According to ML-r²SCAN+rVV10, Ge1 Hg1 S1 [P3m1] has an effective hole mass parallel to the ab plane of 0.95 m₀.

According to ML-r²SCAN+rVV10, Li1 Rb1 Te2 Zn1 [I-4m2] has an effective hole mass parallel to the ab plane of 0.78 m₀.

At the ML-r2SCAN meta-GGA level, O12 Sc6 Se1 [R-3] shows an effective hole mass parallel to the ab plane of 4.6 m₀.

At the ML-r²SCAN+rVV10 level, Br1 Na1 Se1 Sr1 [R-3m] shows an effective hole mass parallel to the ab plane of 1.74 m₀.

At the ML-r²SCAN+rVV10 level, C9H14AgN5F3 [P63/m] shows an effective hole mass parallel to the ab plane of 13.2 m₀.

According to ML-r²SCAN+rVV10, LaBrIF [R3m] has an effective hole mass parallel to the ab plane of 1.36 m₀.

At the ML-r2SCAN meta-GGA level, Mg2SnSiAs4 [I-4] shows an effective hole mass parallel to the ab plane of 0.58 m₀.

At the ML-r2SCAN meta-GGA level, Hg3 La1 O6 Rh1 [R-3c] shows an effective hole mass parallel to the ab plane of 3.9 m₀.

According to ML-r²SCAN+rVV10, ZrNBr [R-3m] has an effective hole mass parallel to the ab plane of 1.09 m₀.

At the ML-r²SCAN+U level, Mg1 Mn1 O8 S2 [I-4m2] shows an effective hole mass parallel to the ab plane of 4.9 m₀.

According to ML-r2SCAN meta-GGA, Na2CoGeSe4 [I-4] has an effective hole mass parallel to the ab plane of 3.4 m₀.

At the ML-r2SCAN meta-GGA level, KNaGd2O4 [P-6m2] shows an effective hole mass parallel to the ab plane of 4.0 m₀.